Surrogate-model predictions

W2B (001)/CaMg2Sb2 (0001) by ML-estimated r²SCAN+rVV10 (remark: this method failed a lab check: work of separation) => W_sep 2.08 J/m2
CoGe (100)/InBO3 (10-11) by ML-estimated r²SCAN+rVV10 (remark: this method failed a lab check: work of separation) => W_sep 1.28 J/m2
Rh (111)/K2PtCl4 (100) by ML-estimated r²SCAN+rVV10 (remark: this method failed a lab check: work of separation) => W_sep 0.46 J/m2
Co2FeGa (100)/Pd (111) by ML-estimated r²SCAN+rVV10 => W_sep 4.64 J/m2
TiAl3 (101)/TaIrTe4 (001) by ML-estimated r²SCAN+rVV10 => W_sep 1.14 J/m2
HfSiS (001)/CaAg (010) by ML-estimated r²SCAN+rVV10 => W_sep 1.01 J/m2
Rb2Se3 (010)/SrHfO3 (010) by ML-estimated r²SCAN+rVV10 => W_sep 0.78 J/m2
Ag3Sn (001)/CuAl (10-1) by ML-estimated r²SCAN+rVV10 => W_sep 1.91 J/m2